These calculated values have been blurred a little, so none is exact

- α-Al2O3 (R-3c), Zr_Al-H_i pair: approximate HSE06 fixed-charge binding energy (q = -2) 0.64 eV
- monoclinic HfO2, F_O-Mg_Hf pair: approximate HSE06 binding energy at E_F = the conduction band's bottom 0.66 eV
- 4H-SiC (P63mc), single S atom replacing C directly beside N at an interstitial site: approximate HSE06 (remark: N_i can rearrange into a lower defect) binding energy (positive if they attract) (S_C(0) + N_i(-1) → S_C–N_i(-1)) 0.46 eV
- alpha-quartz SiO2, H interstitial adjacent to C on the O sublattice: approximate HSE06 (remark: the host may rearrange around C_O–H_i(-3); C_O–H_i(-3) may not be converged; at or just beyond a band edge in HSE06) depth of the -1/-3 level below the CBM 0.07 eV